Surrogate-model predictions

ML-predicted r2SCAN+rVV10 predicts that MoN(11-20) (P63mc)/ScPt3(111) (Pm-3m) has a work of separation per unit area of 3.8 J m⁻².
ML-predicted r2SCAN+rVV10 gives Fm-3m Pt(111) on Fddd Sc2Se3(001) (remark: this method failed a lab check: work of separation) a work of separation per unit area of 1.6 J m⁻².
ML-predicted r2SCAN+rVV10 gives Li(110) in contact with Ca-terminated CaTiO3(010) (remark: this method failed a lab check: a work of adhesion's change between two substrates) an interface separation energy of 1 J m⁻².
ML-predicted r2SCAN+rVV10 gives P63/mmc Cd(10-10) on I41/amd Sn(110) a work of separation per unit area of 1.1 J m⁻².
ML-predicted r2SCAN+rVV10 predicts that PtO2(100) (Pnnm)/Rb2Se(110) (Fm-3m) has a work of separation per unit area of 1.2 J m⁻².
ML-predicted r2SCAN+rVV10 predicts that Pnma TlAgTe(001) on P63/mmc Na3As(10-10) has a work of separation per unit area of 0.8 J m⁻².
ML-predicted r2SCAN+rVV10 predicts that Co2MnSi(111) (Fm-3m)/BAs(111)A (F-43m) (remark: this method failed a lab check: work of separation) has a work of separation per unit area of 3.6 J m⁻².
ML-predicted r2SCAN+rVV10 predicts that Ga(010) in contact with Cu2O(111) (remark: this method failed a lab check: a work of adhesion's change between two substrates) has an interface separation energy of 1.8 J m⁻².
ML-predicted r2SCAN+rVV10 predicts that Fm-3m Ir2P(110) on I-42d CuGaSe2(110) (remark: this method failed a lab check: work of separation) has a work of separation per unit area of 1.8 J m⁻².
ML-predicted r2SCAN+rVV10 gives I4/mcm TiSb2(101) on Cmm2 V2MoO8(010) (remark: this method failed a lab check: work of separation) a work of separation per unit area of 1.8 J m⁻².
ML-predicted r2SCAN+rVV10 predicts that P21/m Ta2Se3(10-1) on I41md NbAs(001) has a work of separation per unit area of 2.5 J m⁻².
ML-predicted r2SCAN+rVV10 gives ZrB2(0001) (P6/mmm)/Cu2GeTe3(101) (Imm2) a work of separation per unit area of 2.9 J m⁻².